ML estimates for known or invented materials (not first-principles results):

fcc Cu(100)/CsCl-type TbZn(100) junction by ML-r²SCAN+rVV10 → contact potential difference V_CPD 0.76 eV